Estimated by a model fitted to DFT

α-quartz SiO2, Y-on-Si substitution as a nearest neighbour of Nb on the Si sublattice | ML-HSE06 (remark: shallow levels aren't counted) | transition level above valence band (0/-1) 5.56 eV
cubic GaAs, Mo_Ga substitution next to a Nb atom occupying a Ga site | ML-predicted HSE06 | binding energy of the +1 complex 0.3 eV